Properties predicted by machine learning for materials that may not exist:

Crystal & Method & Interface dipole [eV] \\
\hline
P213 CoSi(100) on P63mc AlN(11-20) & ML-r²SCAN+rVV10 & 0.7 \\